# ML estimates (not calculations)

| Compound | Space group | Case | Theory | Formation energy [eV] |
|---|---|---|---|---|
| C16H8S4Se4 | P-1 | neutral S vacancy, S-rich | ML-r2SCAN+rVV10 | 1.08 |
| ZrWO<sub>4</sub> (zirconium tungsten oxide) | Cmcm | v<sub>Zr</sub><sup>×</sup> defect, Zr-rich chemical potentials | ML-r²SCAN | 6.35 |
| Co3NiGe8 | Pm-3m | neutral Co vacancy, Co-rich | ML-r²SCAN | 1.10 |
| intermetallic Y<sub>7</sub>Ir<sub>2</sub>Bi<sub>2</sub> | Imm2 | v<sub>Ir</sub><sup>×</sup> defect, Ir-rich chemical potentials | ML-r²SCAN | 2.58 |
| SrCO3 | Cmcm | neutral C vacancy, C-rich | ML-r²SCAN | 6.95 |
| TiMo | Imma | neutral Mo vacancy, Mo-rich | ML-r²SCAN | 2.87 |
| As3 K1 Si2 | C2/c | v<sub>K</sub><sup>×</sup> defect, K-rich chemical potentials | ML-r²SCAN | 2.43 |
| Li2Mg30Ca8O39 | P4/mmm | neutral O vacancy, O-rich | ML-r²SCAN | 6.80 |
| B1 C20 Si9 Ti10 | I-4 | v<sub>C</sub><sup>×</sup> defect, C-rich chemical potentials | ML-r²SCAN | 0.05 |
| Sr2RhIr3Ge4 | P-4m2 | neutral Ir vacancy, Ir-rich | ML-r²SCAN | 1.05 |
| AcPaHf2N4 | R-3m | neutral N vacancy, N-rich | ML-r²SCAN | 4.01 |
| NaAlO<sub>2</sub> (sodium aluminum oxide) | R-3m | v<sub>Al</sub><sup>×</sup> defect, Al-rich chemical potentials | ML-r²SCAN | 13.09 |